compound; method; remark; Vth change [V]
amorphous SiO2/HfO2 gate stack with 50% W–50% Mo oxide dipole layer; ML-r²SCAN; "a learned potential made the glass; this method failed a lab check; the HfO2 is largely crystalline"; -0.217
amorphous SiO2/HfO2 gate stack with 75% C–25% Dy oxide dipole layer; ML-r²SCAN; "a learned potential made the glass; this method failed a lab check; the HfO2 is largely crystalline"; -0.499
amorphous SiO2/HfO2 gate stack with 75% Cs–25% Te oxide dipole layer; ML-r²SCAN; "a learned potential made the glass; this method failed a lab check; the HfO2 is largely crystalline"; -1.826
amorphous SiO2/HfO2 gate stack with 75% Yb–25% Dy oxide dipole layer; ML-r²SCAN; "a learned potential made the glass; this method failed a lab check; the HfO2 is largely crystalline"; -0.300
amorphous SiO2/HfO2 with an oxide layer of 75% U and 25% Al; ML-r²SCAN; "a learned potential made the glass; this method failed a lab check; the HfO2 is largely crystalline"; -0.115
amorphous SiO2/HfO2 gate stack with 50% C–50% Mg oxide dipole layer; ML-r²SCAN; "a learned potential made the glass; this method failed a lab check; the HfO2 is largely crystalline"; -0.433
amorphous SiO2/HfO2 with an oxide layer of 50% Dy and 50% Ge; ML-r²SCAN; "a learned potential made the glass; this method failed a lab check; the HfO2 is largely crystalline"; -0.199
amorphous SiO2/HfO2 with an oxide layer of V, at 3.6×10¹⁴ cations/cm²; ML-r²SCAN; "a learned potential made the glass; this method failed a lab check; the HfO2 is largely crystalline"; -0.233
amorphous SiO2/HfO2 with an oxide layer of 75% Nd and 25% Sn; ML-r²SCAN; "a learned potential made the glass; this method failed a lab check; the HfO2 is largely crystalline"; -0.462
SiO2/HfO2 (amorphous, dipole layer: Yb oxide); ML-r²SCAN; "a learned potential made the glass; this method failed a lab check; the HfO2 is largely crystalline"; -0.253
amorphous SiO2/HfO2 gate stack with 75% Ti–25% La oxide dipole layer; ML-r²SCAN; "a learned potential made the glass; this method failed a lab check; the HfO2 is largely crystalline"; -0.219
amorphous SiO2/HfO2 gate stack with 75% Zr–25% Th oxide dipole layer; ML-r²SCAN; "a learned potential made the glass; this method failed a lab check; the HfO2 is largely crystalline"; -0.177
amorphous SiO2/HfO2 with an oxide layer of 75% Pm and 25% Eu; ML-r²SCAN; "a learned potential made the glass; this method failed a lab check; the HfO2 is largely crystalline"; -0.519
amorphous SiO2/HfO2 with an oxide layer of 50% Te and 50% Y; ML-r²SCAN; "a learned potential made the glass; this method failed a lab check; the HfO2 is largely crystalline"; -0.514
amorphous SiO2/HfO2 gate stack with 75% Bi–25% Ho oxide dipole layer; ML-r²SCAN; "a learned potential made the glass; this method failed a lab check; the HfO2 is largely crystalline"; -0.638
amorphous SiO2/HfO2 gate stack with 75% Zr–25% Hg oxide dipole layer; ML-r²SCAN; "a learned potential made the glass; this method failed a lab check; the HfO2 is largely crystalline"; -0.457